Within ML-r2SCAN+U, TcTi2O6 (space group P-42_1m) is found to have a cell volume per atom of 10.6 Å3/atom. ScAs2 (space group I4/mcm) was studied in ML-r²SCAN, where its cell volume per atom equals 19.5 Å3/atom. Within ML-HSE, Zn3SrO4 (space group R-3m) is found to have a cell volume per atom of 12.7 Å3/atom. Within ML-r2SCAN+rVV10, In2Li5SbTe2Se6 (space group P2) is found to have a cell volume per atom of 26.6 Å3/atom.